Estimates from a network trained on simulations:

We ran ML-r2SCAN+U+rVV10 on K2MnCl4F2 (I4/mmm) and found that its distance to the next valence band of its spin is 0.189 eV.
When K2ReF6 (P-3m1) is calculated with ML-r2SCAN meta-GGA, the distance to the next valence band of its spin is 0.004 eV.
We ran ML-r2SCAN+U+rVV10 on Cs2CrNbBr6 (C2/m) and found that its distance to the next valence band of its spin is 0.404 eV.
We ran ML-r2SCAN+U on FePtMoO6 (P1) and found that its distance to the next valence band of its spin is 0.392 eV.